Predictions of a model fitted to DFT for real and hypothetical materials (not calculations):

ML-hybrid DFT (HSE06) gives rhombohedral Sn2BaO5 [R-3m] a high-frequency dielectric constant ε∞ of 3.63.

ML-hybrid DFT (HSE06) predicts that NaHfF5 [Immm] has a high-frequency dielectric constant ε∞ of 1.92.

ML-hybrid DFT (HSE06) predicts that TlAg47S24 [Pm] has a high-frequency dielectric constant ε∞ of 7.50.

ML-hybrid DFT (HSE06) predicts that Rb2SeS [P4mm] has a high-frequency dielectric constant ε∞ of 3.20.

ML-hybrid DFT (HSE06) predicts that rhombohedral Ra3YB3S9 [R-3] has a high-frequency dielectric constant ε∞ of 4.48.

ML-hybrid DFT (HSE06) predicts that MgZnSe2 [I-42d] has a high-frequency dielectric constant ε∞ of 5.04.

ML-DFT (r2SCAN) predicts that triclinic Sn5AgK3Se9S [P-1] has an electronic contribution to the dielectric constant from r2SCAN of 6.87.

ML-DFT (r2SCAN) gives monoclinic gallium niobate [C2/m] an electronic contribution to the dielectric constant from r2SCAN of 4.19.

ML-r2SCAN and r2SCAN+rVV10 gives tetragonal Al6GeSb5As [P4mm] a high-frequency dielectric constant ε∞ of 10.4.

ML-HSEsol predicts that cubic barium thorate has a high-frequency dielectric constant ε∞ of 3.88.

ML-r2SCAN+U and HSE06 predicts that CdLaFeTiO6 [Pc] has a high-frequency dielectric constant ε∞ of 5.36.

ML-r2SCAN and r2SCAN+rVV10 predicts that triclinic Ba2Te6P3S3 [P-1] has a high-frequency dielectric constant ε∞ of 7.69.

ML-DFT (r2SCAN) predicts that monoclinic AcSiSe3 [P21/c] has an electronic contribution to the dielectric constant from r2SCAN of 6.35.

ML-hybrid DFT (HSE06) gives rhombohedral promethium(III) sulfide [R-3c] a high-frequency dielectric constant ε∞ of 5.40.

ML-DFT (r2SCAN) gives V2(Te2O4)Cl2·2H2O [C2/m] a high-frequency dielectric constant ε∞ of 4.19.

ML-DFT (r2SCAN) gives tetragonal Be5CN2 [I-4m2] an electronic contribution to the dielectric constant from r2SCAN of 5.27.

ML-DFT (r2SCAN) gives tetragonal Sn2Mn6Ge11O30 [I4] an electronic contribution to the dielectric constant from r2SCAN of 4.06.

ML-r2SCAN+U and HSE06 gives tetragonal NiNaRb2F6 [I4/mmm] a high-frequency dielectric constant ε∞ of 2.29.

ML-DFT (r2SCAN) gives triclinic SnThSr2RbS3F7 [P-1] a high-frequency dielectric constant ε∞ of 3.34.

ML-DFT (r2SCAN) gives Li2ScSbSe4 [P2/m] an electronic contribution to the dielectric constant from r2SCAN of 9.6.

ML-hybrid DFT (HSE06) gives CaFe2O4-type Gd2BaO4 a high-frequency dielectric constant ε∞ of 3.93.

ML-HSE06, on the structure from r2SCANh predicts that monoclinic Zn2Si2SbP3 [C2] has a high-frequency dielectric constant (HSE06) of 10.0.

ML-DFT (r2SCAN) gives Cu2GeSe3 [Cmc21] a high-frequency dielectric constant ε∞ of 14.1.

ML-DFT (r2SCAN) predicts that NaMgAlP2 [I-4] has a high-frequency dielectric constant ε∞ of 6.64.

ML-hybrid DFT (HSE06) predicts that orthorhombic bismuth tantalate [Cmc21] has a high-frequency dielectric constant ε∞ of 5.15.

ML-r2SCAN+U+rVV10 and HSE06 gives triclinic NiCuV4F24 [P-1] a high-frequency dielectric constant ε∞ of 2.67.

ML-r2SCAN+U and HSE06 gives Y2TiV4ReO10 [C2/c] a high-frequency dielectric constant ε∞ of 6.05.

ML-hybrid DFT (HSE06) predicts that monoclinic Ba4O3F2 [C2/m] has a high-frequency dielectric constant ε∞ of 3.01.

ML-r2SCANh gives monoclinic SnCs4Ge8 [C2/m] a high-frequency dielectric constant ε∞ of 6.31.

ML-hybrid DFT (HSE06) predicts that triclinic C6H8CaN2O8S2 [P-1] has a high-frequency dielectric constant ε∞ of 2.61.

ML-DFT (r2SCAN) gives rhombohedral Zr8ON10 [R-3m] an electronic contribution to the dielectric constant from r2SCAN of 9.0.

ML-hybrid DFT (HSE06) predicts that tetragonal CaNa2P4O12 [P4/nbm] has a high-frequency dielectric constant ε∞ of 2.47.